Estimates for ideal, clean interfaces

Calculations on a film of V(110) on B-terminated TiB₂(0001) with ML-r2SCAN+rVV10 (remark: this method has passed no lab check, and failed one on pairs that react) yield a work of interfacial separation per unit area of 7.1 J m⁻².

With ML-r2SCAN+rVV10, we obtain for hexagonal Zn(0001) grown on tetragonal Nb₅Se₄(110) an interface separation energy of 1 J m⁻².

Calculations on tetragonal Nb₅Se₄(110) grown on cubic LaCd(100) with ML-r2SCAN+rVV10 yield an interface separation energy of 1.8 J m⁻².

Calculations on cubic ScNiSb(110) grown on tetragonal CdZnTe₂(001) [zincblende (100)] with ML-r2SCAN+rVV10 yield an interface separation energy of 1.1 J m⁻².

Calculations on a film of Mg(0001) on O-terminated PtCoO₂(011̄1) with ML-r2SCAN+rVV10 (remark: this method has passed no lab check, and failed one on pairs that react) yield a work of interfacial separation per unit area of 3.2 J m⁻².

With ML-r2SCAN+rVV10, we obtain for rhombohedral Sb(011̄5) grown on SiO₂(101) (I4̄2d) (remark: this method failed a lab check: work of separation) an interface separation energy of 1.1 J m⁻².

With ML-r2SCAN+rVV10, we obtain for P-3m1 Sb2Te(0001) on P3121 Se(10-10) (remark: this method failed a lab check: work of separation) an interface separation energy of 0.3 J m⁻².

With ML-r2SCAN+rVV10, we obtain for hexagonal Zr(101̄0) grown on TiSi₂(010) (Cmcm) an interface separation energy of 4.5 J m⁻².

Calculations on a film of Ca(001) on HfSi(111) with ML-r2SCAN+rVV10 (remark: this method has passed no lab check, and failed one on pairs that react) yield a work of interfacial separation per unit area of 1.7 J m⁻².

With ML-r2SCAN+rVV10, we obtain for R-3m Sb(0001) on Pm-3n Nb3Au(100) an interface separation energy of 2.2 J m⁻².

Calculations on cubic YZn(110) grown on D88 Ti₅Si₃(101̄0) with ML-r2SCAN+rVV10 yield an interface separation energy of 3.1 J m⁻².

With ML-r2SCAN+rVV10, we obtain for P-6m2 LiPd(10-10) on I4mm Pb2ZrTiO6(100) [perovskite (110)] (remark: this method failed a lab check: work of separation) an interface separation energy of 1.7 J m⁻².

With ML-r2SCAN+rVV10, we obtain for rhombohedral Ga₂O₃(011̄2) grown on triclinic HfZrO₄(001) [baddeleyite (001)] an interface separation energy of 2.5 J m⁻².

Calculations on tetragonal ZnSnAs₂(110) grown on tetragonal SrS₂(112) with ML-r2SCAN+rVV10 yield an interface separation energy of 0.9 J m⁻².

Calculations on C15 LuIr₂(111) grown on orthorhombic MgB₄(101) with ML-r2SCAN+rVV10 (remark: this method failed a lab check: work of separation) yield an interface separation energy of 3.1 J m⁻².

Calculations on Fm-3m Pt(110) on Pm-3m FeNi3(110) with ML-r2SCAN+rVV10 yield an interface separation energy of 4.7 J m⁻².